compound & space group & method & result \\
\hline
potassium palladium oxide (K$_{2}$PdO$_{3}$) & P6$_{3}$/mcm, hexagonal & ML-HSE06 & estimated band gap 3.15 eV \\
rhombohedral GaBO$_{3}$ (10-11)/cubic PbS (100) junction & - & ML-r2SCAN+rVV10 with HSE06 band edges & valence band step from PbS to GaBO$_{3}$ -4.06 eV \\